Ga₃AlN₄ (I-42m), N(Al)
functional: ML-HSE06 hybrid DFT
remark: further charges may be stable
donor level (+/0) above E_v: 2.3 eV

LaBiCu₂O₂Se₂ (P4mm), Mg(Cu)
functional: ML-HSE06 hybrid DFT
remark: further charges may be stable
donor level (+/0) above E_v: 1.0 eV